Machine-learning estimates, not calculations

m-HfO2, Cu_{i}-K_{Hf} associate by surrogate hybrid DFT (HSE06) -> binding energy (positive if they attract) (K_Hf(-1) + Cu_i(+2) → K_Hf–Cu_i(+1)) 0.77 eV
ZB InP, V_{P}-C_{In} associate by ML-predicted hybrid DFT (HSE06) (remark: shallow levels aren't counted) -> transition level above valence band (+2/+1) 0.89 eV
bixbyite In2O3 [Ia-3], As on O's site next to Ca on In's site by ML-estimated hybrid DFT (HSE06) (remark: shallow levels aren't counted) -> transition level above valence band (+2/0) 2.18 eV
beta-Si3N4, C_{i}-Sb_{Si} associate by surrogate hybrid DFT (HSE06) (remark: shallow levels aren't counted) -> transition level below conduction band (+1/0) 3.18 eV
hexagonal GaN, vanadium interstitial adjacent to a substitutional Br impurity at the N site by ML-predicted hybrid DFT (HSE06) (remark: shallow levels aren't counted) -> transition level above valence band (+1/0) 2.96 eV
quartz (SiO2) [P3_221], O_{i}-C_{O} associate by ML-estimated hybrid DFT (HSE06) -> binding energy (positive if they attract) (C_O(+2) + O_i(0) → C_O–O_i(+2)) 5.16 eV
alpha-Al2O3, C_{Al}-Be_{Al} associate by surrogate hybrid DFT (HSE06) -> binding energy (positive if they attract) (Be_Al(-1) + C_Al(-3) + 2 e⁻ → Be_Al–C_Al(-6)) 0 eV
monoclinic ZrO2, interstitial Si (Si_{i}) diffusion, charge state 0 by estimated DFT (r2SCAN) -> migration barrier 2.23 eV